Estimates for ideal, clean interfaces

1. P4/mcc NbTe4 (110)/I-42d CuInS2 (110) junction: ML-r2SCAN+rVV10 (remark: this method failed a lab check: work of separation) interface separation energy 0.41 J/m^2
2. Fm-3m Pt(110) on P21/m Ta2Se3(10-1): ML-r2SCAN+rVV10 interface separation energy 1.84 J/m^2
3. P4/mmm FePd (101)/I4/mmm HfH2 (101) junction: ML-r2SCAN+rVV10 interface separation energy 2.92 J/m^2
4. Fm-3m SrO (100)/Fm-3m MgS (100) junction: ML-r2SCAN+rVV10 interface separation energy 1.11 J/m^2
5. Pm-3m SrMg (110)/I-4 Ni3P (100) junction: ML-r2SCAN+rVV10 interface separation energy 2.51 J/m^2
6. P3_121 BaZnO2 (10-10)/Cmcm BaZnOS (110) junction: ML-r2SCAN+rVV10 interface separation energy 1.93 J/m^2
7. I4/mmm WSi2 (001)/Fd-3m LaNi2 (100) junction: ML-r2SCAN+rVV10 interface separation energy 3.68 J/m^2
8. P4_2/mnm CrO2 (110)/F-43m InP (110) junction: ML-r2SCAN+rVV10 (remark: this method failed a lab check: work of separation) interface separation energy 1.02 J/m^2